A fitted model's guesses for known or invented materials (not first-principles results).

| Compound | Space group | Theory | E_coh with spin-orbit coupling [eV per atom] |
|---|---|---|---|
| Pt3ZrSc2 | Cmmm | ML-DFT (r2SCAN) | 6.02 |